Approximate values: calculated results with some random noise added.

For a Σ9(221) grain boundary in Cu with C in hole 1 and C in hole 3 and C for its roomy atom, the segregation energy per defect at the approximate DFT (r2SCAN) level of theory is -0.7 eV.
According to approximate r²SCAN (VASP, on a learned potential's structure, cutoff ev: 450, mesh ang: 32, semicore: True), the segregation energy per defect for a Σ19(331) grain boundary in Rh with S in hole 1 and O for its roomy atom equals -1.57 eV.
For the segregation energy per defect of the Ru(20-23) GB with O_i at sites 1 and 3 and O_Ru at the large-volume site, approximate DFT (r2SCAN) yields -1.7 eV.
Note that the approximate r²SCAN (Ansatz, on a learned potential's structure, coarse mesh) segregation energy per defect for a Σ3(112) grain boundary in Mo with C in hole 2, in a 3-fold cell is -1.20 eV.
In approximate r²SCAN (Ansatz, relaxing), the segregation energy per defect associated with a Σ11(113) grain boundary in Cu with C in hole 1 and C in hole 3 is about -1.2 eV.
